Surrogate-model predictions

estimated HSE06 run on 3C-carborundum (F-43m), complex formed by a substitutional aluminum impurity at the silicon site and nitrogen at an interstitial site (Al_Si–N_i) finished: binding energy (positive if they attract) (Fermi level at the valence band's top) = 1.38 eV
surrogate HSE06 run on HfO2 (Pca21), Na on Hf's site next to Ta on Hf's site finished: binding energy (positive if they attract) (Na_Hf(-3) + Ta_Hf(+1) → Na_Hf–Ta_Hf(-2)) = 0.77 eV
ML-predicted HSE06 run on zinc-blende InP (F-43m), Te on P's site next to interstitial H finished: binding energy (positive if they attract) (between neutral defects) = 0.7 eV
ML-predicted r2SCAN run on tetragonal germanium(IV) oxide (GeO2) (P4_2/mnm), migration of the tungsten interstitial, rutile, q=+4 finished: migration barrier = 2.18 eV